A fitted model's guesses for known or invented materials:

Within ML-HSE06, NaBiGeS$_{4}$ [P4/nnc, No. 126] is found to have a predicted band gap of 2.20 eV. Within ML-r2SCAN, amorphous P46Al28Nb26 oxide (remark: a learned potential made the glass) is found to have a static dielectric constant of 7.48. Within ML-r²SCAN+rVV10 with HSE06 band edges, Cd(0001) on ZrO2(001) (baddeleyite structure) is found to have an electron barrier of 0.91 eV. Within ML-r²SCAN+rVV10, ML Bi$_{2}$Se$_{3}$ in contact with WSi$_{2}$ (110) is found to have a unrelaxed work of separation of 1.46 J/m². Within ML-GW (G₀W₀@r²SCAN), Mg$_{7}$Be$_{8}$SnS$_{16}$ [P1, No. 1] is found to have a predicted band gap of 3.20 eV. Within ML-r²SCAN+U, the (112) surface of ZnNi2(PO4)2 [P-1] (from the bulk band edges) is found to have an ionization energy of 7.98 eV. Within ML-r²SCAN+rVV10 with HSE06 band edges, MgAl$_{2}$Se$_{4}$ (0001) (R$\bar{3}$m) covered by NbTe$_{4}$ (100) (P4/mcc) (remark: this method failed a lab check) is found to have an electron barrier of 1.33 eV. AgScO$_{2}$ (0001) (R$\bar{3}$m) on a Bi$_{2}$Al$_{4}$O$_{9}$ (010) (Pbam) substrate was studied in ML-r²SCAN+rVV10 (remark: this method failed a lab check), where its work of separation equals 1.00 J/m². Ti$_{3}$Tc$_{2}$Al [P4/mmm, No. 123] was studied in ML-r2SCAN, where its plasma frequency equals 3.79 eV. Pt at infinite dilution in W (wolfram) [Pm$\bar{3}$n, No. 223] was studied in ML-r2SCAN, where its heat of solution from its element equals -0.06 eV. Au$_{4}$SnSe$_{2}$F$_{4}$ [P4/mnc, No. 128] was studied in ML-HSE06, where its predicted band gap equals 1.71 eV. TiMo8Rh10W [R-3m] was studied in ML-r2SCAN, where its mean linear thermal expansion at 300 K equals 7.2 ppm/K. Mg$_{3}$Sb$_{2}$ (0001) (P$\bar{3}$m1) on XeF$_{3}$ (11$\bar{1}$) (P2$_{1}$/c) was studied in ML-r²SCAN+rVV10 with HSE06 band edges, where its valence offset (film less substrate) equals 2.64 eV. an amorphous SiO$_{2}$/HfO$_{2}$ gate stack with 50% La–50% Yb oxide dipole layer was studied in ML-r2SCAN (remark: a learned potential made the glass; this method failed a lab check; the HfO2 is largely crystalline), where its threshold shift equals -0.468 V. Within ML-HSE06 with spin–orbit coupling, the interface of In$_{0.5}$Ga$_{0.5}$As with In$_{0.375}$Al$_{0.625}$P$_{0.25}$Sb$_{0.75}$ on GaAs(001) (remark: this method failed a lab check) is found to have an electron barrier from the first layer into the second of 0.38 eV. the interface of In$_{0.125}$Ga$_{0.875}$P with In$_{0.25}$Al$_{0.75}$P on In$_{0.3125}$Al$_{0.6875}$P(001) was studied in ML-HSE06 with spin–orbit coupling (remark: this method failed a lab check), where its electron barrier from the first layer into the second equals -0.25 eV. Pd$_{16}$S$_{7}$ (110) (I$\bar{4}$3m) on a Co$_{2}$MnSi (110) (Fm$\bar{3}$m) substrate was studied in ML-r²SCAN+rVV10 (remark: this method failed a lab check), where its work of separation equals 3.30 J/m². The (011) surface of LiCu2ScO4 [Pnma] was studied in ML-r2SCAN, where its surface energy equals 1.01 J/m². Within ML-r2SCAN, TaNi3C2Sb2 [P3m1] is found to have a shear modulus of 48.3 GPa. Al on Sn's site in ZnSnN2 [I-42d] was studied in ML-HSE06 (remark: further charges may be stable), where its transition level above valence band (0/-1) equals 0.05 eV. Within ML-r²SCAN+rVV10, the TiAl (101)/δ-MoN-structured MoN (0001) interface (remark: this method failed a lab check) is found to have a work of separation of 4.80 J/m². Within ML-r2SCAN, the (10$\bar{1}$) face of AgZnAlO$_{3}$ [P2$_{1}$, No. 4] (from the bulk band edges) is found to have an ionization energy of 6.00 eV. The (0001) surface of CsLiIrF9 [P321] was studied in ML-r2SCAN, where its ionization energy equals 8.19 eV. Within ML-r²SCAN+U, CrSn$_{2}$F$_{11}$ [Ibam, No. 72] is found to have a hole mass of 25.2 m_e. Within ML-r2SCAN, TiVCu$_{6}$ [P4/mmm, No. 123] is found to have a bulk modulus of 153 GPa. Mg$_{5}$TiB$_{2}$W$_{2}$O$_{16}$ [Ia$\bar{3}$, No. 206] was studied in ML-r2SCAN, where its bulk modulus equals 168 GPa. Ca5Sb3H [P63/mcm] was studied in ML-r2SCAN, where its electronic permittivity equals 9.8. The (112) face of Mg$_{2}$Ru$_{5}$Ga$_{9}$ [I4/mmm, No. 139] was studied in ML-r2SCAN, where its work function equals 4.19 eV. GaCo$_{4}$V [Cmmm, No. 65] was studied in ML-PBEsol, where its bulk modulus equals 233 GPa. Within ML-r2SCAN, a neutral O vacancy in GaSb2O6 [P-421m] (O-rich) is found to have a formation energy of 2.48 eV. NaBr (110) (Fm$\bar{3}$m) on ZnGa$_{2}$O$_{4}$ (111) (Fd$\bar{3}$m) was studied in ML-r²SCAN+rVV10 with HSE06 band edges, where its valence offset (film less substrate) equals 0.00 eV. a film of Cu on amorphous ZrO$_{2}$ was studied in ML-r2SCAN (remark: a learned potential made the glass; this method failed a lab check), where its effective work function equals 4.08 eV.